Ca2AuGa2 (space group C2/m), (10-1) surface by ML-r²SCAN → surface energy per unit area 0.78 J/m2
Ta2P (30-32) (space group #189) by ML-r²SCAN → surface energy per unit area 2.12 J/m2
CrGa4RuRh4 (space group P4/mmm), (110) surface by ML-r²SCAN → surface energy per unit area 1.73 J/m2
Y2Bi2As2Se3 (10-11) (space group #164) by ML-r²SCAN → surface energy per unit area 0.49 J/m2
Ag2Nb3Se6 (100) (space group #60) by ML-r²SCAN → surface energy per unit area 0.42 J/m2
ZnCr4In2O12 (010) (space group #9) by ML-r²SCAN → surface energy per unit area 1.13 J/m2
LiScP (10-10) (space group #189) by ML-r²SCAN → surface energy per unit area 1.00 J/m2
W5Ge3N (10-12) (space group #193) by ML-r²SCAN → surface energy per unit area 1.35 J/m2
HfRuP (20-21) (space group #189) by ML-r²SCAN → surface energy per unit area 1.91 J/m2
Li3Rh2Bi2 (11-20) (space group #160) by ML-GGA-PBEsol → surface energy per unit area 0.86 J/m2
Ag2HgHfTe4 (213) (space group #82) by ML-r²SCAN → surface energy per unit area 0.26 J/m2
PdMo6 (space group R-3m), (0001) surface by ML-r²SCAN → surface energy per unit area 2.19 J/m2